These calculated values have been blurred a little, so none is exact.

The approximate HSE06 hybrid DFT data give the trap depth E<sub>c</sub> − E<sub>t</sub> (0/+1) for a complex of In at the Hf position and an interstitial Li atom in monoclinic HfO<sub>2</sub> as 5.4 eV.
For the lowest energy found relative to the nearest-neighbour configuration for defects 3.08 Å apart in charge state +2 for a complex of O at the N position and Ti at the Al position in AlN, the approximate r2SCAN meta-GGA value is -0.33 eV.
In the approximate r2SCAN+rVV10 with HSE06 band edges description of PtSSe on PdS2 (remark: this method failed a lab check: barrier for holes), the valence-band offset (bottom layer minus the top layer) is about 0.18 eV.
Within approximate HSE06 hybrid DFT, the trap depth E<sub>c</sub> − E<sub>t</sub> (0/+1) for Ga on Al's site next to Zr on Al's site in wurtzite AlN (P63mc) comes to about 1.42 eV.
Result for interstitial Ta (Ta<sub>i</sub>) diffusion in zircon-type HfO<sub>4</sub>Si (charge state +2, unpaired electrons: 1), approximate r2SCAN meta-GGA level, upper limit of the migration energy for three-dimensional diffusion: about 2.27 eV.
For a complex of W at the Hf position and Y at the Hf position in monoclinic HfO<sub>2</sub>, the approximate HSE06 hybrid DFT pairing energy ((W<sub>Hf</sub>-Y<sub>Hf</sub>)<sup>-1</sup> formed from W<sub>Hf</sub><sup>0</sup> + Y<sub>Hf</sub><sup>-1</sup>, energy released on pairing) is 0.12 eV.
With exchange and correlation described by approximate r2SCAN+rVV10 with HSE06 band edges, the p-type SBH for monolayer SnSe on Cu(100) (remark: this method failed a lab check: a barrier's change between two contacts, against spectra) is 1.02 eV.
